According to an ML model of the study of a defect (r2SCAN+rVV10, against HSE06's band edges, with one trapped carrier's self-interaction removed), C on S's site in Ag24Sb7AsS32 (Cm) (remark: further charges may be stable) has a defect's formation energy in mid-gap, under the growth that favours it of 4.26 eV.

According to ML-r2SCAN, orthorhombic Ta-Nb-Ga compound Ta$_{14}$NbGa(111) (Cmmm, #65) has a surface energy of 2.64 J/m².